Rough figures, taken from calculations and perturbed at random

At the approximate HSE06 level, the first-neighbour pair formed by a single F atom replacing O and the Mg_Si substitutional defect in α-quartz SiO2 (remark: the host may rearrange around F_O–Mg_Si(+2); the host may rearrange around Mg_Si(+1); a lower state of Mg_Si(+1) may be missing) shows a binding energy (positive if they attract) (F_O(+1) + Mg_Si(+1) → F_O–Mg_Si(+2)) of 1.74 eV. At the approximate HSE06 level, In at a Zn site next to Mg at a Zn site in wurtzite ZnO shows a binding energy (positive if they attract) (Fermi level at mid-gap) of 0.25 eV. According to approximate HSE06, a nearest-neighbor pair of Mg in place of one Hf atom and La replacing a Hf atom in ferroelectric orthorhombic HfO2 (remark: the host may rearrange around Mg_Hf(0)) has a neutral complex dissociation energy of 1.47 eV. At the approximate HSE06 level, the Y_Al-N_i pair in wurtzite AlN (P63mc) shows a complex binding energy for total charge +1 of 0.18 eV.